Surrogate-model predictions

* anti-ThCr2Si2-type Gd2BiO2(101) on top of cubic AgCl(110): ML-r2SCAN+rVV10 (remark: this method failed a lab check: work of separation) work of separation 1.51 J/m²
* tetragonal MoO2(100) on top of fcc Pd(110): ML-r2SCAN+rVV10 work of separation 1.68 J/m²
* W2C(111) covered by Cu(111): ML-r2SCAN+rVV10 (remark: this method has passed no lab check, and failed one on pairs that react) work of separation 3.15 J/m²
* cubic Ar(100) on top of rhombohedral RbLaO2(10-14): ML-r2SCAN+rVV10 work of separation 0.12 J/m²
* hexagonal Hf(10-11) on top of orthorhombic HfSi2(021): ML-r2SCAN+rVV10 work of separation 3.68 J/m²
* Fm-3m Pd(100) on P3121 BaZnO2(01-12): ML-r2SCAN+rVV10 (remark: this method failed a lab check: work of separation) work of separation 1.5 J/m²
* cubic Fe(110) on top of orthorhombic YCuS2(100): ML-r2SCAN+rVV10 (remark: this method failed a lab check: work of separation) work of separation 1.7 J/m²
* tetragonal Ti4O5(100) on top of body-centered tetragonal In(101): ML-r2SCAN+rVV10 work of separation 1.51 J/m²
* hexagonal TiSe(10-10) on top of NaCl-type NdTe(100): ML-r2SCAN+rVV10 work of separation 0.85 J/m²
* P63/mcm Sc5Si3(10-10) on Fm-3m Co2MnGe(110): ML-r2SCAN+rVV10 work of separation 3.58 J/m²
* MoC(10−10) covered by Zn(0001): ML-r2SCAN+rVV10 (remark: this method has passed no lab check, and failed one on pairs that react) work of separation 2.01 J/m²
* cubic V3Sn(100) on top of rhombohedral CdCN2(01-12): ML-r2SCAN+rVV10 (remark: this method failed a lab check: work of separation) work of separation 1.63 J/m²